These calculated values have been blurred a little, so none is exact

Formula, Space group, System, Functional, Binding energy (attraction positive) for Ca_Al(+1) + Y_Al(+1) → Ca_Al–Y_Al(+2) [eV]
α-Al2O3, R-3c, Ca_Al-Y_Al complex, approximate HSE06, -0.16